Task: estimate the ML-r2SCAN+rVV10 result for a-Si$_{0.54}$Zn$_{0.2}$Sn$_{0.14}$Ga$_{0.12}$O$_{1.74}$ (remark: a learned potential made the glass).
Answer: ΔE$_{f}$ -2.43 eV/atom

Q: What does ML-r2SCAN+rVV10 with HSE06 band edges give for Au(001) on GeO2(110) (rutile structure)?
A: The n-type Schottky barrier height is 0.50 eV.

Task: estimate the ML-r2SCAN result for Sr in Rh at 550 K.
Answer: free energy of grain boundary segregation -1.85 eV

Q: What does ML-r2SCAN+rVV10 give for ordered Cs$_{0.5}$Na$_{0.5}$AgTe [C2/m]?
A: The electron band mass is 0.197 m_e.